Task: estimate the ML-r²SCAN result for TiTa$_2$Nb in #123.
Answer: formation enthalpy 0.06 eV/atom

Task: estimate the ML-r²SCAN+rVV10 with HSE06 band edges result for a missing Al atom in LiAl$_2$AgTe$_2$Se$_2$ in #122 (remark: further charges may be stable).
Answer: acceptor ionization energy (0/-) 0.90 eV

Task: estimate the ML-r²SCAN result for K$_9$Li$_6$Ac$_3$La$_2$O$_{15}$ in #182.
Answer: clamped-ion dielectric permittivity ε(∞) 3.27

Task: estimate the ML-r²SCAN+rVV10 result for an Au(110) contact to 1L-MoSSe (S side down).
Answer: work per unit area to rigidly separate the interface 0.83 J/m2

Q: What does ML-r²SCAN give for Ta$_4$AlN$_3$ in #194?
A: The resistivity ρ at 300 K is 52 micro-ohm cm.

Task: estimate the ML-r²SCAN+rVV10 with HSE06 band edges result for a Ta(110) contact to 1L-GaS (remark: this method failed a lab check).
Answer: E$_c$ − E$_F$ at the interface 1.61 eV

Q: What does ML-r²SCAN with HSE06 band edges give for a ZrNi$_2$Ga/CdSe(0001) stack (remark: this method failed a lab check)?
A: The E$_c$ − E$_F$ at the interface is -0.56 eV.

Task: estimate the ML-r²SCAN result for Al$_2$O$_3$ covered by Ti$_3$Zn (remark: a learned potential made the glass; this method failed a lab check).
Answer: gate electrode EWF 3.77 eV

Task: estimate the ML model of a dielectric-dependent hybrid + spin-orbit coupling result for β-Al0.75In0.25GaO3/β-Al0.5In0.5GaO3 on β-Ga2O3(010) (remark: this method failed a lab check).
Answer: ΔE$_v$ (β-Al$_{0.75}$In$_{0.25}$GaO$_3$ relative to β-Al$_{0.5}$In$_{0.5}$GaO$_3$) -0.20 eV

Q: What does ML-r²SCAN give for HfMo2 on InGaAs2(110)?
A: The interface energy is 0.46 J/m2.

Q: What does ML-r²SCAN give for Sc$_{14}$ZrIn in #38?
A: The shear modulus of elasticity is 34.2 GPa.

Q: What does ML-HSE06 give for the (0001) face of Ba$_2$MgC$_6$O$_6$P$_6$ in #148 (from the bulk band edges)?
A: The ionization energy is 5.24 eV.

Q: What does ML-r²SCAN+U give for ScCrTaO$_6$ in #102?
A: The effective hole mass is 2.71 m_0.

Q: What does ML-HSE06 give for Sr$_5$Si$_2$O$_8$ in #139?
A: The clamped-ion dielectric permittivity ε(∞) is 3.40.

Task: estimate the ML-r²SCAN+rVV10 result for Pnma IrGe(001) on P42/mnm RuO2(101), fit 4 (remark: this method failed a lab check).
Answer: W$_{sep}$ 1.90 J/m2

Q: What does ML-r²SCAN+U give for InVTe3 in R3c?
A: The shear modulus of elasticity is 18.2 GPa.